Q: What does ML-r²SCAN+rVV10 give for CdF2(110) [Fm-3m]/GeO2(10-10) [P3_121] (remark: this method failed a lab check)?
A: The W_sep is 1.6 J/m2.

Task: estimate the ML-r²SCAN+rVV10 result for LiTl(100) [Pm-3m]/Ir2Si(010) [Pnma] (remark: this method failed a lab check).
Answer: W_sep 2.6 J/m2

Task: estimate the ML-r²SCAN+rVV10 result for Ga2O3(01-12) [R-3c]/CaUO4(01-12) [R-3m] (remark: this method failed a lab check).
Answer: W_sep 1.6 J/m2

Task: estimate the ML-r²SCAN+rVV10 result for BaNiF6(10-10) [R-3m]/SrTiO3(100) [Pm-3m] (remark: this method failed a lab check).
Answer: W_sep 0.9 J/m2

Q: What does ML-r²SCAN+rVV10 give for AlInN2(110) [Pmc2_1] [wurtzite (10-10)]/TiS2(0001) [P-3m1] (remark: this method failed a lab check)?
A: The W_sep is 0.6 J/m2.

Q: What does ML-r²SCAN+rVV10 give for P63/mmc Zr(0001) on Imma Zn2SnO4(001) [spinel (100)] (remark: this method failed a lab check)?
A: The W_sep is 4.0 J/m2.

Task: estimate the ML-r²SCAN+rVV10 result for KI(100) [Fm-3m]/Si2N2O(010) [Cmc2_1], lattice match 4 (remark: this method failed a lab check).
Answer: W_sep 0.7 J/m2

Task: estimate the ML-r²SCAN+rVV10 result for RuO2(100) [P4_2/mnm]/La2TiO5(100) [Pnma] (remark: this method failed a lab check).
Answer: W_sep 1.6 J/m2

Q: What does ML-r²SCAN+rVV10 give for Ru5Si3(010) [Pbam]/HoRh(110) [Pm-3m] (remark: this method failed a lab check)?
A: The W_sep is 3.7 J/m2.

Task: estimate the ML-r²SCAN+rVV10 result for ScSb(100) [Fm-3m]/NbSb2(20-1) [C2/m] (remark: this method failed a lab check).
Answer: W_sep 1.0 J/m2

Q: What does ML-r²SCAN+rVV10 give for TaB2(10-12) [P6/mmm]/RbCl(100) [Fm-3m] (remark: this method failed a lab check)?
A: The W_sep is 0.7 J/m2.

Task: estimate the ML-r²SCAN+rVV10 result for ScPt3(100) [Pm-3m]/InSe(0001) [P-6m2] (remark: this method failed a lab check).
Answer: W_sep 1.1 J/m2

Task: estimate the ML-r²SCAN+rVV10 result for Cr2AlC(0001) [P6_3/mmc]/Ag3Sn(100) [Pmmn] (remark: this method failed a lab check).
Answer: W_sep 3.4 J/m2

Q: What does ML-r²SCAN+rVV10 give for R-3m Sb(0001) on Pa-3 PtP2(100) (remark: this method failed a lab check)?
A: The W_sep is 0.9 J/m2.

Q: What does ML-r²SCAN+rVV10 give for Fm-3m Co2FeAl(110) on P63/mmc La(0001), fit 2 (remark: this method failed a lab check)?
A: The W_sep is 2.9 J/m2.

Q: What does ML-r²SCAN+rVV10 give for Sr2Nb5O9(001) [P4/mmm]/Bi4Te3(10-11) [R-3m] (remark: this method failed a lab check)?
A: The W_sep is 1.0 J/m2.